Calculated results with some random noise added

α-GaN, nearest-neighbour configuration of a vacancy left by a missing N atom and substitutional C on the N site by approximate HSE06 → transition level above valence band (+2/0) 1.41 eV
α-quartz SiO2, first-neighbour pair formed by the Zr-on-Si substitution and the C_Si substitutional defect by approximate HSE06 (remark: C_Si–Zr_Si(-2) has rearranged away from the named sites; the host may rearrange around C_Si–Zr_Si(-2)) → transition level above valence band (-1/-2) 7.22 eV
β-Si3N4, Si on N's site next to interstitial H by approximate HSE06 → ε(+2/0) referenced to the valence band edge 1.9 eV
monoclinic ZrO2, complex of Nb at a site normally held by Zr and N occupying one O site at nearest-neighbour separation by approximate HSE06 → location of ε(-1/-2) above the valence band edge 5.21 eV
HfSiO4 in I41/amd, P on Si's site by approximate HSE06 → thermodynamic +1/-1 level above the valence band 5.3 eV
quartz-type GeO2, Al_Ge-N_O complex by approximate HSE06 → (-1/-2) level measured from the valence band maximum 4.45 eV
diamond-cubic Ge, vacant Ge site in the first coordination shell of Bi occupying one Ge site by approximate HSE06 → transition level above valence band (-2/-3) 0.56 eV
monoclinic HfO2, Ca_Hf-N_O pair by approximate HSE06 → +2/+1 level, VBM-referenced 1.31 eV
orthorhombic Si2N2O, vacancy on the N site beside a C atom occupying a N site by approximate HSE06 (remark: C_N–v_N(0) can rearrange into a lower defect; C_N–v_N can rearrange into a lower defect) → transition level above valence band (0/-1) 3.65 eV
2H-WS2, chlorine in place of one sulfur atom next to a Mo_W substitution by approximate HSE06 (remark: at or just beyond a band edge in HSE06) → ε(0/-1) referenced to the valence band edge 1.31 eV
α-Al2O3, La on Al's site by approximate HSE06 → thermodynamic +1/0 level above the valence band 1.06 eV
C-type Y2O3, Ca in place of one Y atom paired with interstitial H by approximate HSE06 → transition level above valence band (+1/0) 0.36 eV
diamond cubic Si in Fd-3m, gallium at a silicon site next to selenium replacing a silicon atom by approximate HSE06 → ε(+1/0) referenced to the valence band edge 1.11 eV
HfZrO4 in Pc, vacancy on the Hf site next to a H atom at an interstitial site, an ordered alloy by approximate HSE06 (remark: the host may rearrange around v_Hf–H_i(0)) → E(0/-1) − E_VBM 1.69 eV